# Predictions of a model fitted to DFT for real and hypothetical materials (not calculations)

We ran ML-r2SCAN+rVV10 with HSE06 band edges on a Zn_Ba center in BaLa2ZnSe5 (I4/mcm) (remark: further charges may be stable) and found that its transition level ε(0/1-) measured from the VBM is 1.54 eV. When K on Ba's site in BaZn2As2 (Pnma) is calculated with ML-DD-RSH-CAM (remark: further charges may be stable), the transition level ε(0/1-) measured from the VBM is 0.02 eV. When a Mg_Ga center in GaAlTe3 (Cc) is calculated with ML-HSE06 (remark: further charges may be stable), the transition level ε(0/1-) measured from the VBM is 0.09 eV. When an O_N center in Cu(C4H4N2)(SCN) (P2_1) is calculated with ML-DD-RSH-CAM (remark: further charges may be stable), the transition level ε(0/1-) measured from the VBM is 2.96 eV. We ran ML-HSE06 on N on S's site in Zn8Se7S (F-43m) (remark: further charges may be stable) and found that its transition level ε(0/1-) measured from the VBM is 0.09 eV. When Ca vacancy in CaSiO3 (C2/c) is calculated with ML-HSE06 (remark: further charges may be stable), the transition level ε(0/1-) measured from the VBM is 1.08 eV. When an Al_As center in HgAs4 (P2_1/c) is calculated with ML-HSE06 (remark: further charges may be stable), the transition level ε(0/1-) measured from the VBM is 0.15 eV. When an Al_Mg center in Cs2MgBeAs2 (Ibam) is calculated with ML-r2SCAN with HSE06 band edges (remark: further charges may be stable), the transition level ε(0/1-) measured from the VBM is 1.84 eV. When an As_Se center in Ba2B4Se13 (P2_1/c) is calculated with ML-r2SCAN with HSE06 band edges (remark: further charges may be stable), the transition level ε(0/1-) measured from the VBM is 0.78 eV. When a H_i center in AgCuAl2O4 (P-6m2) is calculated with ML-r2SCAN with HSE06 band edges (remark: further charges may be stable), the transition level ε(0/1-) measured from the VBM is 2.15 eV. We ran ML-HSE06 on a P_i center in calcium metaphosphate (P-31m) (remark: further charges may be stable) and found that its transition level ε(0/1-) measured from the VBM is 5.51 eV. When an O_Te center in marcasite-type osmium ditelluride is calculated with ML-HSE06 (remark: further charges may be stable), the transition level ε(0/1-) measured from the VBM is 0.85 eV.